# Estimates from a network trained on simulations for materials that may not exist

Calculations on Sb on Se's site in CuP2Se (Pbca) with ML-DFT-HSE06 (remark: further charges may be stable) yield a (1+/0) thermodynamic transition level above the valence band edge of 0.14 eV. Calculations on a Va_{Sn} center in SnZnAsP (I212121) with ML-DFT-HSE06 (remark: further charges may be stable) yield a (1+/0) thermodynamic transition level above the valence band edge of 0.17 eV. With ML-DD-RSH-CAM, we obtain for a Va_{Se} center in olivine-type Mg2GeSe4 (remark: further charges may be stable) a (1+/0) thermodynamic transition level above the valence band edge of 1.15 eV. Calculations on a H_{i} center in Ag2O3 (Fdd2) with ML-r2SCAN with HSE06 band edges (remark: further charges may be stable) yield a (1+/0) thermodynamic transition level above the valence band edge of 1.65 eV. Calculations on a Ge_{P} center in ordered Ga0.875Al0.125P (F-43m) with ML-r2SCAN with HSE06 band edges (remark: further charges may be stable) yield a (1+/0) thermodynamic transition level above the valence band edge of 0.13 eV. With ML-DFT-HSE06, we obtain for a N_{S} center in ordered W0.875Mo0.125S2 (P-6m2) (remark: further charges may be stable) a (1+/0) thermodynamic transition level above the valence band edge of 0.01 eV. With ML-DFT-HSE06, we obtain for a Sr_{Ag} center in BiAgSCl2 (Cmcm) (remark: further charges may be stable) a (1+/0) thermodynamic transition level above the valence band edge of 1.94 eV. Calculations on Al on Zn's site in Zn2SnO4 (P4122) with ML-DFT-HSE06 (remark: further charges may be stable) yield a (1+/0) thermodynamic transition level above the valence band edge of 3.27 eV. Calculations on a Nb_{Mg} center in NbMg2YN4 (Pmn21) with ML-r2SCAN with HSE06 band edges (remark: further charges may be stable) yield a (1+/0) thermodynamic transition level above the valence band edge of 3.09 eV. With ML-r2SCAN with HSE06 band edges, we obtain for interstitial Si in Si19As4 (P3m1) (remark: further charges may be stable) a (1+/0) thermodynamic transition level above the valence band edge of 0.55 eV. Calculations on Zn on Cu's site in CuHg2InS4 (Pmn21) with ML-r2SCAN with HSE06 band edges (remark: further charges may be stable) yield a (1+/0) thermodynamic transition level above the valence band edge of 0.71 eV. Calculations on a Se_{O} center in TiCdO3 (R-3) with ML-DFT-HSE06 (remark: further charges may be stable) yield a (1+/0) thermodynamic transition level above the valence band edge of 1.61 eV. With ML-DFT-HSE06, we obtain for a Sn_{i} center in SnMgN2 (Pna21) (remark: further charges may be stable) a (1+/0) thermodynamic transition level above the valence band edge of 2.26 eV. With ML-DD-RSH-CAM, we obtain for a Va_{As} center in KGe3As3 (Pnma) (remark: further charges may be stable) a (1+/0) thermodynamic transition level above the valence band edge of 0.51 eV. With ML-DFT-HSE06, we obtain for a Ga_{Cu} center in GaCd2CuS4 (I-4) (remark: further charges may be stable) a (1+/0) thermodynamic transition level above the valence band edge of 1.63 eV. Calculations on Co on Mg's site in Mg2HgSe3 (Cc) with ML-r2SCAN+rVV10 with HSE06 band edges (remark: further charges may be stable) yield a (1+/0) thermodynamic transition level above the valence band edge of 0.30 eV. Calculations on In on Ba's site in Ba3In2O6 (I4/mmm) with ML-DFT-HSE06 (remark: further charges may be stable) yield a (1+/0) thermodynamic transition level above the valence band edge of 2.13 eV. Calculations on a P_{In} center in TlInP2 (R3m) with ML-DD-RSH-CAM (remark: further charges may be stable) yield a (1+/0) thermodynamic transition level above the valence band edge of 0.66 eV. With ML-r2SCAN with HSE06 band edges, we obtain for Ge on O's site in MgSeO4 (Cmcm) (remark: further charges may be stable) a (1+/0) thermodynamic transition level above the valence band edge of 3.40 eV. Calculations on a Ni_{As} center in CsAsSe2 (Pbca) with ML-DFT-HSE06 (remark: further charges may be stable) yield a (1+/0) thermodynamic transition level above the valence band edge of 0.01 eV. Calculations on a vanadium-on-Zn substitution in BeZnSe2 (Pna21) with ML-r2SCAN with HSE06 band edges (remark: further charges may be stable) yield a (1+/0) thermodynamic transition level above the valence band edge of 1.41 eV. Calculations on a Nb_{Hf} center in cubic W2HfO8 with ML-r2SCAN with HSE06 band edges (remark: further charges may be stable) yield a (1+/0) thermodynamic transition level above the valence band edge of 3.71 eV. Calculations on a C_{N} center in ordered In0.5Ga0.5N (I-42d) with ML-DFT-HSE06 (remark: further charges may be stable) yield a (1+/0) thermodynamic transition level above the valence band edge of 0.34 eV. Calculations on an Al_{P} center in ordered In0.5Al0.5P (I-42d) with ML-r2SCAN with HSE06 band edges (remark: further charges may be stable) yield a (1+/0) thermodynamic transition level above the valence band edge of 0.99 eV.